Machine-learning estimates, not calculations

4H-SiC in P63mc, Ti on Si's site next to interstitial Li | ML-predicted HSE06 | binding energy (positive if they attract) (Ti_Si(-1) + Li_i(+1) → Ti_Si–Li_i(0)) 1.14 eV
monoclinic HfO2, lanthanum–barium defect pair (La_Hf–Ba_Hf) | ML-HSE06 | binding energy (positive if they attract) (Ba_Hf(0) + La_Hf(-1) → Ba_Hf–La_Hf(-1)) 0.5 eV